Surrogate-model predictions

## zinc-blende BN, interstitial copper diffusion, net charge 0
ML-predicted DFT-r2SCAN results
migration barrier: 0.77 eV

## monoclinic HfO2, defect pair of a fluorine dopant on an oxygen site and a beryllium dopant on a hafnium site
ML-estimated DFT-HSE06 results
remark: shallow levels aren't counted
ε(1+/1-) − E_v: 1.13 eV

## zinc-blende GaAs, defect pair of an indium dopant on a gallium site and a beryllium dopant on a gallium site
ML-predicted DFT-HSE06 results
E_bind (energy cost of separating the pair) for E_F at the VBM: 0.02 eV

## rutile SnO2 (space group P42/mnm), Se on O's site next to Y on Sn's site
ML-predicted DFT-HSE06 results
E_bind (energy cost of separating the pair) for E_F at the CBM: 0.05 eV

## α-Al2O3, defect pair of a tin dopant on an aluminum site and a lanthanum dopant on an aluminum site
surrogate DFT-HSE06 results
remark: shallow levels aren't counted
ε(1+/1-) − E_v: 5.76 eV

## wurtzite GaN (space group P63mc), P on N's site next to Sb on Ga's site
ML-predicted DFT-HSE06 results
E_bind (energy cost of separating the pair) for (P_N–Sb_Ga)[2+] formed from P_N[0] + Sb_Ga[2+]: 0.03 eV

## InGaZnO4 (space group P2/m, monoclinic), defect pair of a tungsten dopant on an indium site and a phosphorus dopant on an indium site, an ordered alloy
surrogate DFT-HSE06 results
remark: shallow levels aren't counted
ε(3+/2+) − E_v: 2.47 eV

## zircon-type HfSiO4, migration of the N_O–V_O pair, triply positive
ML-DFT-r2SCAN results
migration barrier: 2.22 eV

## monoclinic ZrO2 (space group P21/c), Nb on Zr's site next to interstitial Co
surrogate DFT-HSE06 results
remark: shallow levels aren't counted
ε(4+/3+) − E_v: 1.11 eV

## 4H-SiC, defect pair of a zinc dopant on a silicon site and an arsenic dopant on a silicon site
ML-predicted DFT-HSE06 results
E_bind (energy cost of separating the pair) for (As_Si–Zn_Si)[1+] formed from As_Si[1+] + Zn_Si[0]: 0.14 eV

## β-Ga2O3 (space group C2/m, monoclinic), defect pair of a native oxygen interstitial and a niobium dopant on a gallium site
ML-DFT-HSE06 results
E_bind (energy cost of separating the pair) for (Nb_Ga–O_i)[1-] formed from Nb_Ga[1+] + O_i[2-]: 1.78 eV

## A-type La2O3, defect pair of a zirconium dopant on a lanthanum site and a tellurium dopant on an oxygen site
ML-DFT-HSE06 results
E_bind (energy cost of separating the pair) for neutral pair from neutral constituents: 0.91 eV

## cubic BAs (space group F-43m, cubic), defect pair of a sodium interstitial and a hafnium dopant on a boron site
ML-predicted DFT-HSE06 results
E_bind (energy cost of separating the pair) for neutral pair from neutral constituents: 0.2 eV

## α-quartz SiO2, defect pair of a copper dopant on a silicon site and a cadmium dopant on a silicon site
ML-DFT-HSE06 results
E_bind (energy cost of separating the pair) for (Cd_Si–Cu_Si)[5-] formed from Cd_Si[2-] + Cu_Si[3-]: -2.68 eV

## zinc-blende AlAs (space group F-43m, cubic), defect pair of a tin dopant on an aluminum site and a fluorine dopant on an arsenic site
estimated DFT-HSE06 results
remark: shallow levels aren't counted
ε(1+/1-) − E_v: 1.47 eV

## zinc-blende InP, defect pair of a potassium dopant on an indium site and a chlorine dopant on a phosphorus site
surrogate DFT-HSE06 results
E_bind (energy cost of separating the pair) for E_F at midgap: 1.99 eV

## diamond-cubic Ge, interstitial potassium diffusion, singly positive
ML-DFT-HSE06 results
migration barrier: 1.36 eV

## bixbyite Y2O3, interstitial phosphorus diffusion, singly negative
ML-DFT-r2SCAN results
migration barrier: 1.41 eV

## diamond-cubic C, interstitial chromium diffusion, net charge 0
ML-predicted DFT-r2SCAN results
migration barrier: 3.03 eV

## diamond cubic Si, defect pair of a manganese interstitial and a manganese interstitial
ML-estimated DFT-HSE06 results
E_bind (energy cost of separating the pair) for neutral pair from neutral constituents: 1.13 eV

## HfZrO4 (space group Pc, monoclinic), defect pair of a fluorine interstitial and a strontium dopant on a zirconium site, an ordered alloy
ML-estimated DFT-HSE06 results
E_bind (energy cost of separating the pair) for E_F at midgap: 0.43 eV

## rock-salt MgO, defect pair of a chromium interstitial and a nitrogen dopant on an oxygen site
estimated DFT-HSE06 results
remark: shallow levels aren't counted
ε(2+/1+) − E_v: 2.33 eV

## rhombohedral LaAlO3 (space group R-3c, rhombohedral), defect pair of a manganese interstitial and a molybdenum dopant on a lanthanum site
estimated DFT-HSE06 results
E_bind (energy cost of separating the pair) for (Mo_La–Mn_i)[4+] formed from Mo_La[2+] + Mn_i[2+]: 0.34 eV

## β-Si3N4, defect pair of a tin dopant on a silicon site and a silicon-on-nitrogen antisite
surrogate DFT-HSE06 results
remark: shallow levels aren't counted
ε(1-/3-) − E_v: 4.99 eV